- Pt6AgRu (space group P4/mmm, no. 123): ML-DFT (r2SCAN) estimated band gap 0.00 eV
- MoNi6Rh (space group Fmmm, no. 69): ML-DFT (r2SCAN) estimated band gap 0.00 eV
- NbBiO4 (space group Pbcn, no. 60): ML-DFT (r2SCAN) estimated band gap 3.02 eV
- CaScTi6Rh8 (space group Cmmm, no. 65): ML-DFT (r2SCAN) estimated band gap 0.00 eV